Q: What does ML-r2SCAN give for amorphous Si72Sc19La9 oxide (remark: a learned potential made the glass)?
A: The formation energy is -3.12 eV/atom.

Task: estimate the ML-r2SCAN result for amorphous Al40Si38Sr16Ti6 oxide (remark: a learned potential made the glass).
Answer: formation energy -3.11 eV/atom

Q: What does ML-r2SCAN+D3 give for non-crystalline Si₀.₁₇Sb₀.₁Se₀.₃₇S₀.₃₆ (remark: a learned potential made the glass)?
A: The formation energy is -0.32 eV/atom.

Task: estimate the ML-r2SCAN result for non-crystalline Mg₀.₅₂Si₀.₄₈O₁.₄₈ (remark: a learned potential made the glass).
Answer: formation energy -2.93 eV/atom

Task: estimate the ML-r2SCAN+D3 result for non-crystalline Ge₀.₃₁Si₀.₁₃S₀.₅₆ (remark: a learned potential made the glass).
Answer: formation energy -0.35 eV/atom

Q: What does ML-r2SCAN give for non-crystalline SnTaOxNy (Sn:Ta = 80:20, O:N = 92:8) (remark: a learned potential made the glass)?
A: The formation energy is -1.98 eV/atom.

Task: estimate the ML-r2SCAN+D3 result for amorphous Al9Se13Te78 (remark: a learned potential made the glass).
Answer: formation energy 0.00 eV/atom

Q: What does ML-r2SCAN+D3 give for non-crystalline Ga₀.₀₅Si₀.₂₉As₀.₁₃Se₀.₅₃ (remark: a learned potential made the glass)?
A: The formation energy is -0.30 eV/atom.

Q: What does ML-r2SCAN give for non-crystalline Ti₀.₅₃Si₀.₃₁Sc₀.₁₆O₁.₉₂ (remark: a learned potential made the glass)?
A: The formation energy is -3.03 eV/atom.

Q: What does ML-r2SCAN give for non-crystalline AlSiSrOxNy (Al:Si:Sr = 65:28:7, O:N = 77:23) (remark: a learned potential made the glass)?
A: The formation energy is -2.61 eV/atom.

Q: What does ML-r2SCAN give for non-crystalline Al₀.₄₈La₀.₄₁Si₀.₁₁O₁.₅₅₅ (remark: a learned potential made the glass)?
A: The formation energy is -3.38 eV/atom.

Task: estimate the ML-r2SCAN+D3 result for non-crystalline Ge₀.₂As₀.₁₄Te₀.₆₆ (remark: a learned potential made the glass).
Answer: formation energy 0.09 eV/atom

Task: estimate the ML-r2SCAN+D3 result for amorphous Ge38As15Te47 (remark: a learned potential made the glass).
Answer: formation energy 0.08 eV/atom

Task: estimate the ML-r2SCAN+D3 result for non-crystalline Si₀.₂₃As₀.₁₂Te₀.₆₅ (remark: a learned potential made the glass).
Answer: formation energy 0.05 eV/atom

Task: estimate the ML-r2SCAN result for non-crystalline Si₀.₈₁Y₀.₁₃Al₀.₀₆O₁.₉₀₅ (remark: a learned potential made the glass).
Answer: formation energy -3.03 eV/atom

Q: What does ML-r2SCAN give for amorphous Si80Nb12Ta8 oxynitride with 37% N (remark: a learned potential made the glass)?
A: The formation energy is -2.11 eV/atom.

Task: estimate the ML-r2SCAN result for non-crystalline La₀.₆Al₀.₂₈Si₀.₁₂O₁.₅₆ (remark: a learned potential made the glass).
Answer: formation energy -3.45 eV/atom

Q: What does ML-r2SCAN give for amorphous S96Ti4 oxynitride with 18% N (remark: a learned potential made the glass)?
A: The formation energy is -1.72 eV/atom.

Q: What does ML-r2SCAN+D3 give for non-crystalline Ga₀.₀₈Sb₀.₀₅Te₀.₁₇Se₀.₇ (remark: a learned potential made the glass)?
A: The formation energy is -0.07 eV/atom.

Task: estimate the ML-r2SCAN result for non-crystalline Si₀.₈₄Sc₀.₁₆O₁.₉₂ (remark: a learned potential made the glass).
Answer: formation energy -3.01 eV/atom

Task: estimate the ML-r2SCAN result for non-crystalline Si₀.₄₇Sr₀.₃₇La₀.₁₆O₁.₅₅ (remark: a learned potential made the glass).
Answer: formation energy -3.25 eV/atom

Q: What does ML-r2SCAN give for non-crystalline SiMgYOxNy (Si:Mg:Y = 61:24:15, O:N = 60:40) (remark: a learned potential made the glass)?
A: The formation energy is -2.27 eV/atom.

Q: What does ML-r2SCAN+D3 give for amorphous As29Ga71 (remark: a learned potential made the glass)?
A: The formation energy is -0.42 eV/atom.

Q: What does ML-r2SCAN+D3 give for non-crystalline Ge₀.₂₅Si₀.₁Sb₀.₀₅Se₀.₆ (remark: a learned potential made the glass)?
A: The formation energy is -0.23 eV/atom.